Machine-learning estimates, not calculations

Compound & Method & Remark & Work of separation [J/m²] \\
\hline
In(110) on an AlInN$_2$(010) [wurtzite (10-10)] substrate & estimated r2SCAN+rVV10 & this method failed a lab check: work of separation & 1.6 \\